# Properties predicted by machine learning

When potassium calcium plutonium oxide (KCa<sub>2</sub>PuO<sub>6</sub>) (space group R3, no. 146) is calculated with ML-r2SCAN+U (remark: without LO-TO splitting), the highest Γ-point phonon frequency is 693 1/cm.
When NaLiPb<sub>2</sub>AuCl<sub>6</sub> (space group P2<sub>1</sub>, no. 4) is calculated with ML-r2SCAN+rVV10, the estimated VBM–CBM gap is 1.85 eV.